* As$_3$Ba$_5$H (P2$_1$2$_1$2$_1$), (201) surface plane: ML-r²SCAN+rVV10 specific surface energy 0.66 J m⁻²
* Gd$_3$Rh$_2$S$_7$ (Cmc2$_1$), (001) surface plane: ML-r²SCAN specific surface energy 0.76 J m⁻²
* Al$_2$CuNiTa$_2$ (C2/m), (010) surface plane: ML-r²SCAN specific surface energy 2.53 J m⁻²
* CO$_2$Sc$_3$ (Immm), (001) surface plane: ML-GGA-PBEsol specific surface energy 1.57 J m⁻²
* AlO$_6$PbPm$_2$ (Pnma), (110) surface plane: ML-r²SCAN specific surface energy 0.94 J m⁻²
* La$_7$Pt$_4$Ru (Cm), (110) surface plane: ML-r²SCAN specific surface energy 0.77 J m⁻²
* GaPtSn (F-43m), (111) surface plane: ML-r²SCAN specific surface energy 0.79 J m⁻²
* AlF$_6$LiNa$_2$ (R-3m), (01-15) surface plane: ML-r²SCAN specific surface energy 0.59 J m⁻²
* AsRbSe$_2$ (P-1), (011) surface plane: ML-r²SCAN+rVV10 specific surface energy 0.24 J m⁻²
* Sb$_3$V$_5$ (P6$_3$/mcm), (10-12) surface plane: ML-r²SCAN specific surface energy 0.91 J m⁻²
* AcCaO$_5$P (P2$_1$/c), (10-2) surface plane: ML-r²SCAN specific surface energy 0.76 J m⁻²
* Ge$_2$Ra$_2$Se$_5$ (Pnma), (100) surface plane: ML-r²SCAN+rVV10 specific surface energy 0.42 J m⁻²
* Al23SnB8N32 (P1), (010) surface: ML-r²SCAN specific surface energy 1.82 J m⁻²
* Zr3Bi (P21/m), (001) surface: ML-r²SCAN specific surface energy 1.11 J m⁻²
* Hf2SnSb3 (P21/m), (11-3) surface: ML-r²SCAN+rVV10 specific surface energy 1.04 J m⁻²
* AlCr (P4/nmm), (212) surface plane: ML-GGA-PBEsol specific surface energy 2.23 J m⁻²